Machine-learning estimates, not calculations

formula	space group	case	functional	result
bixbyite Y2O3	-	1NN complex of C on the Y sublattice with the Si_Y substitutional defect	estimated HSE06	fixed-charge binding energy (q = -4) 1.76 eV
monoclinic HfO2	P21/c	complex of La at a Hf site and P in place of one O atom	ML-estimated HSE06	association energy for La_Hf(-1) + P_O(+1) → La_Hf–P_O(0) 0.84 eV
β-Si3N4	-	Si at a site normally held by N adjacent to Sn at a site normally held by Si	estimated HSE06	complex binding energy for total charge +1 0.69 eV
zinc-blende InP	-	nearest-neighbor pair of a missing indium atom and iron replacing an indium atom	estimated HSE06	binding energy (positive if they attract) (Fe_In(0) + v_In(0) + h⁺ → Fe_In–v_In(+1)) 0.4 eV
germanium	-	tin atom occupying a germanium site paired with substitutional zinc on the germanium sublattice	surrogate HSE06	complex binding energy for total charge -2 -0.08 eV
α-quartz SiO2	-	Nb on Si's site next to interstitial N	surrogate HSE06	binding energy (positive if they attract) (Fermi level at mid-gap) 2.65 eV
zinc-blende GaAs	F-43m	Ta_Ga-V_Ga pair	ML-estimated HSE06	reaction energy gain for Ta_Ga(+2) + v_Ga(-2) → Ta_Ga–v_Ga(0) 1.35 eV
wurtzite AlN	P63mc	sodium atom at an interstitial site beside a Ga_Al substitution	ML-HSE06	neutral-state association energy 0.09 eV
zircon-type ZrSiO4	-	complex of Zn on the Si site and an extra, interstitial F atom	ML-predicted HSE06	binding energy associated with Zn_Si(0) + F_i(+1) → Zn_Si–F_i(+1) 1.09 eV
wurtzite ZnO	-	one S atom in place of a host O atom as a nearest neighbour of the Sr-on-Zn substitution	estimated HSE06	energy released by the reaction S_O(+2) + Sr_Zn(0) → S_O–Sr_Zn(+2) 0.34 eV
rhombohedral LaAlO3	-	Ta on La's site next to interstitial Li	surrogate HSE06	binding energy with pair and constituents neutral 0.84 eV
zinc-blende ZnSe	-	one Ca atom in place of a host Zn atom paired with P substituting for Se at nearest-neighbour distance	surrogate HSE06	neutral complex dissociation energy 0.28 eV
monoclinic ZrO2	-	Re at a Zr site next to a F_i interstitial	ML-estimated HSE06	stabilization energy of the pair in Re_Zr(-2) + F_i(-1) → Re_Zr–F_i(-3) -0.22 eV
CaF2	Fm-3m	single O interstitial with a single C atom replacing Ca as its nearest neighbour	estimated HSE06	Fermi-level-dependent binding energy at mid-gap 4.16 eV
wurtzite GaN	-	pair made of vanadium in an interstitial position and silicon substituting for gallium	surrogate HSE06 hybrid DFT	E_bind ((Si_Ga–vanadium_i)^{2+} formed from Si_Ga^{+} + vanadium_i^{+}, > 0 is attractive) -0.32 eV
rutile TiO2	P42/mnm	Cl_O substitutional defect next to an interstitial Ni atom	estimated HSE06	fixed-charge binding energy for Cl_O(+1) + Ni_i(0) → Cl_O–Ni_i(+1) 0.09 eV
zinc-blende GaP	-	substitutional magnesium on the gallium sublattice next to substitutional titanium on the gallium sublattice	estimated HSE06	binding energy (positive if they attract) (Mg_Ga(-1) + Ti_Ga(+1) → Mg_Ga–Ti_Ga(0)) 0.44 eV
4H-SiC	P63mc	one Sb atom in place of a host Si atom directly beside the C interstitial	estimated HSE06	binding energy of the complex formed via Sb_Si(+1) + C_i(+2) → Sb_Si–C_i(+3) -1.37 eV
zinc-blende AlAs	-	nearest-neighbour pair of Mg on the Al sublattice and one Na atom in place of a host Al atom	ML-HSE06	binding energy (positive if they attract) (Mg_Al(-1) + Na_Al(0) + h⁺ → Mg_Al–Na_Al(0)) 0.29 eV
cubic Sc2O3	Ia-3	Li on Sc's site next to Re on Sc's site	ML-HSE06	binding energy of the 0 complex 1.28 eV
alpha-SnO	-	Al on Sn's site next to interstitial Li	ML-HSE06	equilibrium binding energy at mid-gap 0.41 eV
HfZrO4	Pc	Sr-on-Hf substitution in the first coordination shell of one Re atom in place of a host Zr atom, an ordered alloy	ML-HSE06	pair binding energy for a Fermi level at the host's own trapped hole's level -0.83 eV
InGaZnO4	P2/m	1NN complex of Al on the Zn sublattice with Zn on the Ga sublattice, an ordered alloy	surrogate HSE06	complex binding energy for total charge +1 0.1 eV
α-Al2O3	R-3c	single Hf atom replacing Al paired with P on the O sublattice at nearest-neighbour distance	ML-HSE06	association energy for Hf_Al(+1) + P_O(-1) → Hf_Al–P_O(0) 1.02 eV
silicon	-	extra, interstitial Mn atom next to an O atom at an interstitial site	surrogate HSE06	binding energy when E_F lies at mid-gap 0.83 eV
bulk 2H-MoS2	-	Ta_Mo-Ti_Mo complex	surrogate HSE06	binding energy for all-neutral constituents -0.04 eV
β-Ga2O3	-	nearest-neighbour configuration of substitutional Cd on the Ga site and substitutional Hf on the Ga site	estimated HSE06	binding energy with pair and constituents neutral 3.8 eV
bulk 2H-WS2	-	interstitial F as a nearest neighbour of Sn on the W sublattice	ML-predicted HSE06	association energy for Sn_W(0) + F_i(-1) → Sn_W–F_i(-1) 0.13 eV
zinc-blende SiGe	F-43m	Bi on Si's site next to Mg on Ge's site, an ordered alloy	surrogate HSE06	neutral binding energy 1.81 eV
sinoite (Si2N2O)	-	Al on Si's site next to interstitial Ni	ML-HSE06	binding energy (positive if they attract) (Al_Si(0) + Ni_i(+1) → Al_Si–Ni_i(+1)) 1.52 eV
C	Fd-3m	Si replacing a C atom paired with a Cr interstitial	ML-estimated HSE06	energy released by the reaction Si_C(0) + Cr_i(+2) → Si_C–Cr_i(+2) 0.48 eV
quartz-type GeO2	-	interstitial K with Sn on the Ge sublattice as its nearest neighbour	ML-estimated HSE06	binding energy of the neutral pair 0.65 eV